Read every value below as a machine-learned estimate of what the stated method would give, not as a calculation or measurement. Some random noise has been added.

[ML-estimated HSE06] The pair binding strength (energy by which the neutral pair lies below its separate neutral constituents) for SiGe (F-43m) containing Zn at an interstitial site and H on the Si sublattice as nearest neighbours is 3.74 eV.
For the Sb2V cluster in silicon after capturing a single Hf interstitial, the ML-estimated HSE06 interstitial trapping energy (energy before capture minus energy after, neutral charge states throughout) is 2.8 eV.
Within the ML-estimated r2SCAN approximation, the segregation energy (best interface site versus semiconductor bulk, negative values favour pile-up) for the Cu interstitial at the junction of TaSn2 and Si(001) (remark: an idealized interface) takes the value about -1.8 eV.
For substitutional S on the Si site at the boundary between Si(111) and a film of Mg2La (remark: an idealized interface), the interfacial dopant segregation energy expected from ML-estimated r2SCAN is -3.3 eV.
The ML-estimated HSE06 number for the neutral binding energy (referenced to the two isolated neutral defects, positive if pairing is favoured) of Li at an interstitial site with one Hf atom in place of a host Si atom as its nearest neighbour in SiGe is 0.0 eV.
